ML estimates (not first-principles results).

When C24H18BrSi2KO8 in P-1, no. 2 is calculated with ML-r2SCAN+rVV10, the elastic tensor component C13 is 12 GPa.

We ran ML-r2SCAN+rVV10 on Cu5In2O in Pnma, no. 62 and found that its E is 107 GPa.

When P3Sb2Sc5Zn in Pnma, no. 62 is calculated with ML-DFT (r2SCAN), the v_F,rms is 3.7 ×10⁵ m/s.

When Bi2Cs2Zr in Ibam, no. 72 is calculated with ML-r2SCAN+rVV10 and r2SCAN, the mean longitudinal optical phonon energy is 12 meV.

We ran ML-DFT (r2SCAN) on BCu3In2Lu4O12 in P-3c1, no. 165 and found that its n is 2.1.

We ran ML-r2SCAN+U on O5Sb2V in Cm, no. 8 (T = 300 K) and found that its frequency below which phonons contribute 50% of κ_L is 43 cm-1.

When the orthorhombic perovskite-type YAlO3(100)–Pb(111) interface is calculated with ML-r2SCAN+rVV10 (remark: this method failed a lab check), the adhesion work (no more than twice the surface energy of the metal) is 0.6 J/m².

We ran ML-DFT (r2SCAN) on HfMnPd14 in P4/mmm, no. 123 and found that its interband contribution to ε_2 at 0.75 eV is 58.